Estimates, from a fitted model

Columns: ML-estimated bandgap [eV]; ML-estimated Debye characteristic temperature [K]; ML-estimated linear thermal expansion coefficient [10⁻⁶/K]; ML-estimated volume per atom [Å³/atom]; ML-estimated maximum zone-centre phonon frequency [cm⁻¹]
Rb₂ZnCr₂O₈: 2.42, 265, 25.1, 17.21, 940
La2VZnO6: 1.06, 403, 11.7, 12.18, 690
K2NbAgTe4: 1.42, 126, 28.8, 35.4, 250
ScH₂ClO₂: 5.82, 382, 15.3, 12.97, 2700
SrAg₀.₁H₄N₁.₉: 3.45, 340, 19.7, 11.32, 3700
K2Hg2Te3: 1.59, 123, 27.1, 35.4, 180
Eu₆Zn₃Si₇Se₁₈O₅: 2.36, 230, 11.0, 23.9, 690
ZnSe₀.₈₈Te₀.₁₂: 2.40, 268, 8.0, 23.3, 220
copper strontium tin selenide (No. 144): 1.61, 220, 12.8, 25.1, 250
Ga₀.₉Cd₀.₁Se₀.₀₈Sb₀.₉₂: 0.71, 251, 7.1, 28.5, 240
Cs2Mg3Te4: 3.22, 153, 23.0, 37.2, 280
Ba₂AlSbO₅.₈Te₀.₂: 3.55, 467, 9.7, 13.43, 790
Sn2SbS2Br3: 1.92, 161, 23.0, 29.1, 300
Ga₁.₁Cu₁.₇Se₁.₃: 1.41, 243, 15.6, 18.28, 270
CdH₆Si₆SNO₃: 3.00, 319, 14.0, 15.20, 2200
Ca₃Cd₂P₄: 1.57, 337, 13.9, 22.6, 320
Bi₁.₉₂Ga₀.₀₈SeI₂O₁₁: 3.66, 235, 18.0, 15.06, 870
Ir₀.₆₇S₁.₉₆Se₀.₀₄: 1.58, 377, 8.3, 16.68, 470
BiI₀.₁₉Br₀.₈₁: 0.25, 108, 27.3, 35.0, 150
Nd₀.₃Gd₀.₇F₃: 8.55, 339, 13.6, 13.36, 510
Al₀.₇In₀.₃As: 2.02, 329, 5.0, 24.0, 370
GeS₀.₂₈Se₀.₇₂ (No. 62): 1.29, 231, 14.2, 22.2, 280
Cd₀.₉₈Zn₀.₀₂Te: 1.51, 161, 5.2, 33.1, 160
Yb₀.₀₁Xe₀.₉₉: 8.96, 64.0, 50.8, 60.3, 110
Li₄.₆B₀.₄SeO₆: 5.02, 513, 22.3, 10.23, 1100
Be₂GaSbSe₅: 1.99, 252, 11.1, 22.5, 530
TlHg₃Sb₂Cl₃: 1.70, 126, 24.9, 28.7, 220
Mo₀.₉₂Nb₀.₀₈S₂: 1.74, 314, 8.4, 17.70, 470
K₂Y₂CdSiS₇: 3.17, 260, 15.5, 24.6, 500
NbAgS₂O₇: 3.01, 326, 14.1, 13.74, 1200
Ti₂AgBi₅S₅O₇ (No. 62): 1.47, 247, 12.0, 17.60, 630
Cs2SnBr0.15Cl5.85: 4.51, 131, 40.3, 31.1, 310